Estimates for ideal, clean interfaces

With estimated r2SCAN+rVV10, we obtain for Pm-3m KMnF3(111) on Pn-3m Cu2O(111) an interfacial work of separation of 1.13 J m-2.

With estimated r2SCAN+rVV10, we obtain for a Ta2C(0001) [P-3m1]/ZrRu(100) [Pm-3m] junction an interfacial work of separation of 5.48 J m-2.

With estimated r2SCAN+rVV10, we obtain for a WSe2(0001) [P6_3/mmc]/NaCl(100) [Fm-3m] junction an interfacial work of separation of 0.25 J m-2.

With estimated r2SCAN+rVV10, we obtain for a Fe(100) [Im-3m]/NaCl(100) [Fm-3m] junction (remark: this method failed a lab check: work of separation) an interfacial work of separation of 0.33 J m-2.

Calculations on a Cr3C(011) [Pnma]/HfMo2(100) [Fd-3m] junction with estimated r2SCAN+rVV10 yield an interfacial work of separation of 5.15 J m-2.

Calculations on Pbcn W2C(010) on R-3 ZnPtF6(01-12) with estimated r2SCAN+rVV10 (remark: this method failed a lab check: work of separation) yield an interfacial work of separation of 3.43 J m-2.

Calculations on a NiSb(0001) [P6_3/mmc]/LiPb(11-20) [R-3m] junction with estimated r2SCAN+rVV10 yield an interfacial work of separation of 1.93 J m-2.

Calculations on a K(110) [Im-3m]/Pt(100) [Fm-3m] junction with estimated r2SCAN+rVV10 yield an interfacial work of separation of 1.79 J m-2.